Estimates, from a fitted model

For each compound: ML-estimated band gap energy [eV]; ML-estimated static dielectric constant; ML-estimated linear thermal expansion coefficient [10⁻⁶/K]
NaCaCo₂B₂O₆F is 3.52 9 11.3
SnSe₃ is 1.12 15 15.9
Al₀.₉Ga₀.₁As₀.₇Sb₀.₃ is 1.72 11 4.7
Cu₂Sn₂MoH₄O₁₀ is 2.14 10 11.3
Dy(GaS₂)₃ is 2.77 13 10.2
CaMg₂GaAs₀.₀₅N₂.₉₅ is 2.68 15 10.4
Ca₂Nb₃AgO₁₀ is 3.31 37 9.7
Ar₀.₉₅I₀.₀₅ is 10.59 2.1 51.5
Sn₀.₀₁Pb₀.₉₉Te₀.₅₅Se₀.₃₅S₀.₁ is 0.28 330 20.4
Nb₀.₃Ta₀.₇Cu₃Te₄ is 1.44 9 11.6
Hg₀.₆Zn₀.₄Te is 0.50 16 6.1
P₀.₈As₀.₂ is 0.28 13 8.7
Cs₂Mg₀.₀₃Pb₀.₉₇Bi₂Se₉ is 1.12 22 22.7
Pnma Ge0.6Sn0.4S is 1.38 25 13.5
Sc3GaCuS7 is 1.74 14 10.2
Ba₇(CaS₃)₅ is 2.96 13 13.9
InB₂.₇₅Al₀.₂₅N₄ is 3.75 10 4.7
Ba₂YbGaSe₅ is 1.80 14 12.7
Mo0.06Te0.94O3 is 3.07 16 8.2
TiMnGd₂O₆ is 2.10 29 9.0
Ag₀.₀₀₅Cu₀.₀₄₅HfSe₂ is 1.15 32 12.3
Na₂HgGe₂S₆ is 2.69 10 15.3
CdSe₀.₉₄Te₀.₀₆ (P6₃mc, no. 186) is 1.67 10 3.9
K3Eu7Sn2S14 is 1.63 12 16.8
Ba₁.₈₁₂H₂.₆₁₈O₀.₀₅Br₀.₉₅ is 3.08 10 20.1
KPrFeTe₃ is 0.75 15 21.2
Cd₀.₆Sr₀.₄Cu₂GeTe₄ is 0.80 15 11.0
Cs₃PrI₅.₄Br₀.₆ is 3.99 6.8 36.7
Be0.6Zn0.4O is 5.90 8 6.9
HgTbAgTe₃ is 0.94 20 13.6
ordered Rb₁.₇₅K₀.₂₅S is 2.69 6.5 30.5
K₀.₉₈Rb₀.₀₂ScSe₂ is 2.41 13 17.3